I-42d AgAlSe2(101) on Pnma Ca3AsN(100) by ML-r2SCAN+rVV10 (remark: this method failed a lab check) → work per unit area to separate the interface into two free surfaces 1.39 J/m^2
AuZn(111) with a Pt2Ge(10-10) overlayer by ML-r2SCAN+rVV10 (remark: this method failed a lab check) → work per unit area to separate the interface into two free surfaces 2.76 J/m^2
I4/mmm Ca4Sb2O(001) on P-6m2 GaSe(0001) by ML-r2SCAN+rVV10 (remark: this method failed a lab check) → work per unit area to separate the interface into two free surfaces 0.32 J/m^2
Ca3BiN(110) with a WN(10-10) overlayer by ML-r2SCAN+rVV10 (remark: this method failed a lab check) → work per unit area to separate the interface into two free surfaces 1.01 J/m^2
Nd2O2S(0001) with a WC(10-11) overlayer, lattice match 2 by ML-r2SCAN+rVV10 (remark: this method failed a lab check) → work per unit area to separate the interface into two free surfaces 2.13 J/m^2
I41/a BaAu2O4(101) on I4mm BaSrTi2O6(110) [perovskite (100)] by ML-r2SCAN+rVV10 (remark: this method failed a lab check) → work per unit area to separate the interface into two free surfaces 1.78 J/m^2
Bi2Se3(0001) with a MgAl2O4(110) overlayer by ML-r2SCAN+rVV10 (remark: this method failed a lab check) → work per unit area to separate the interface into two free surfaces 0.35 J/m^2
bcc W(110) with a MgTe(11-20) overlayer, lattice match 3 by ML-r2SCAN+rVV10 (remark: this method failed a lab check) → work per unit area to separate the interface into two free surfaces 1.76 J/m^2
La2Si2O7(001) with a MoC(10-10) overlayer by ML-r2SCAN+rVV10 (remark: this method failed a lab check) → work per unit area to separate the interface into two free surfaces 0.98 J/m^2
CaNb2O6(100) with a BiTaO4(010) overlayer by ML-r2SCAN+rVV10 (remark: this method failed a lab check) → work per unit area to separate the interface into two free surfaces 1.84 J/m^2
Ta2O5(110) with a CoGa(110) overlayer, lattice match 2 by ML-r2SCAN+rVV10 (remark: this method failed a lab check) → work per unit area to separate the interface into two free surfaces 0.96 J/m^2
SnO(001) with a CaCrO4(101) overlayer by ML-r2SCAN+rVV10 (remark: this method failed a lab check) → work per unit area to separate the interface into two free surfaces 0.30 J/m^2
ErAuSn(100) with an AlP(100) overlayer by ML-r2SCAN+rVV10 (remark: this method failed a lab check) → work per unit area to separate the interface into two free surfaces 1.86 J/m^2
I4/mmm TiGa3(001) on P42/mnm TaO2(110) by ML-r2SCAN+rVV10 (remark: this method failed a lab check) → work per unit area to separate the interface into two free surfaces 1.80 J/m^2
MgO(100) with a Rb2S3(110) overlayer by ML-r2SCAN+rVV10 (remark: this method failed a lab check) → work per unit area to separate the interface into two free surfaces 0.28 J/m^2
P-3m1 MgBe2N2(10-11) on P63/mmc BN(0001), fit 2 by ML-r2SCAN+rVV10 (remark: this method failed a lab check) → work per unit area to separate the interface into two free surfaces 0.37 J/m^2
R-3m Ti8C5(0001) on P4/nmm BiOBr(001) by ML-r2SCAN+rVV10 (remark: this method failed a lab check) → work per unit area to separate the interface into two free surfaces 1.45 J/m^2
R-3m RbLaO2(10-11) on Fm-3m HfN(100) by ML-r2SCAN+rVV10 (remark: this method failed a lab check) → work per unit area to separate the interface into two free surfaces 0.91 J/m^2
Li3NbO4(100) with a FeP2(101) overlayer by ML-r2SCAN+rVV10 (remark: this method failed a lab check) → work per unit area to separate the interface into two free surfaces 0.90 J/m^2
P42/mnm MgF2(100) on Fm-3m K2S(110) by ML-r2SCAN+rVV10 (remark: this method failed a lab check) → work per unit area to separate the interface into two free surfaces 0.59 J/m^2
Li2O(111) with a CoAsS(010) overlayer by ML-r2SCAN+rVV10 (remark: this method failed a lab check) → work per unit area to separate the interface into two free surfaces 0.40 J/m^2
RbSmS2(0001) with a Sb2Te3(0001) overlayer by ML-r2SCAN+rVV10 (remark: this method failed a lab check) → work per unit area to separate the interface into two free surfaces 0.23 J/m^2
Na2Te(110) with a SrTiO3(100) overlayer by ML-r2SCAN+rVV10 (remark: this method failed a lab check) → work per unit area to separate the interface into two free surfaces 0.66 J/m^2
I4/mcm Ta5Ge3(101) on P42/mnm CoF2(100) by ML-r2SCAN+rVV10 (remark: this method failed a lab check) → work per unit area to separate the interface into two free surfaces 1.86 J/m^2